Machine-learning estimates, not calculations

ruthenium diboride (110)/titanium nitride (001) interface by estimated r2SCAN+rVV10 (remark: this method has passed no lab check, and failed one on pairs that react) → work of separation 2.04 J/m²
Fm-3m Ni(111) on I-42d CuAlTe2(001) by estimated r2SCAN+rVV10 (remark: this method failed a lab check: work of separation) → work of separation 1.96 J/m²
tetragonal Ta₂Ni(101)/tetragonal lanthanum copper oxysulfide (101) by estimated r2SCAN+rVV10 (remark: this method failed a lab check: work of separation) → work of separation 2.62 J/m²
cubic iron(110)/2H-AgAlO₂(101̄0) by estimated r2SCAN+rVV10 (remark: this method failed a lab check: work of separation) → work of separation 1.99 J/m²
cubic niobium monoxide (100)/rock-salt magnesium oxide (100) by estimated r2SCAN+rVV10 (remark: this method failed a lab check: work of separation) → work of separation 2.33 J/m²
hexagonal nickel antimonide (101̄1)/tetragonal ditantalum silicide (101) by estimated r2SCAN+rVV10 → work of separation 3.47 J/m²
anti-ThCr2Si2-type Gd₂BiO₂(103)/orthorhombic Fe₃Al₂Si₄(001) by estimated r2SCAN+rVV10 → work of separation 1.87 J/m²
orthorhombic BaAg₂(011)/rhombohedral molybdenum diboride (101̄4) by estimated r2SCAN+rVV10 → work of separation 1.69 J/m²